Estimated by a model fitted to DFT

With estimated r2SCAN+rVV10, we obtain for HgCdO2 (100) on Ba3GeO (010) an ideal work of separation of 1.2 J m⁻².
With estimated r2SCAN+rVV10, we obtain for PrN (100) on AlN (11-20) an ideal work of separation of 2.46 J m⁻².
With estimated r2SCAN+rVV10, we obtain for I-42m Ag2ZnSnS4(001) on Pnma Sr2Sn(001) an ideal work of separation of 1.38 J m⁻².
Calculations on Fm-3m Rb2Se(111) on Fdd2 PdF4(100) with estimated r2SCAN+rVV10 yield an ideal work of separation of 1.84 J m⁻².
With estimated r2SCAN+rVV10, we obtain for Ge2Sb2Te5 (0001) on AlO2H (100) an ideal work of separation of 0.23 J m⁻².
Calculations on Te3SeO8 (001) on ZnV2O6 (001) with estimated r2SCAN+rVV10 yield an ideal work of separation of 0.55 J m⁻².
With estimated r2SCAN+rVV10, we obtain for Ni3Sn4 (100) on HfSi (001) an ideal work of separation of 2.8 J m⁻².
With estimated r2SCAN+rVV10, we obtain for Pnnm Bi2O2S(110) on Pc Ag2ZnSiS4(010) an ideal work of separation of 0.57 J m⁻².
Calculations on Fd-3m LaRh2(111) on Pm-3m MgAg(111) with estimated r2SCAN+rVV10 yield an ideal work of separation of 2.43 J m⁻².
Calculations on PaN (100) on BaAg5 (10-10) with estimated r2SCAN+rVV10 yield an ideal work of separation of 1.88 J m⁻².
With estimated r2SCAN+rVV10, we obtain for C2/m TiO(20-1) on Cmcm NiB(111) an ideal work of separation of 2.99 J m⁻².
With estimated r2SCAN+rVV10, we obtain for CoSi (110) on Ni (110) an ideal work of separation of 4.79 J m⁻².
Calculations on Ni3S2 (21-31) on NaBr (110) with estimated r2SCAN+rVV10 (remark: this method failed a lab check: work of separation) yield an ideal work of separation of 0.37 J m⁻².
Calculations on F-43m YNiBi(110) on F-43m ScPtSb(110) with estimated r2SCAN+rVV10 yield an ideal work of separation of 2.98 J m⁻².
With estimated r2SCAN+rVV10, we obtain for β-Co (111) on WC (10-11) an ideal work of separation of 4.59 J m⁻².
With estimated r2SCAN+rVV10, we obtain for AlSb (100) on PtGeSe (010) an ideal work of separation of 1.25 J m⁻².